Machine-learning estimates, not calculations

Crystal & Functional & Remark & Work of separation [J/m²] \\
\hline
cubic Co$_2$MnGa(111)/rock-salt MgO(100) stack & surrogate r2SCAN+rVV10 & this method failed a lab check: work of separation & 1.17 \\
cubic ScAl$_3$(111)/tetragonal Ti$_3$Ge(101) stack & surrogate r2SCAN+rVV10 & - & 2.87 \\
Pm-3m TmMg(100) on Fm-3m Cu(111) & surrogate r2SCAN+rVV10 & - & 2.93 \\
AgMg(110)/Ta-ended TaN(10−11) (tungsten carbide type) interface & surrogate r2SCAN+rVV10 & this method has passed no lab check, and failed one on pairs that react & 2.77 \\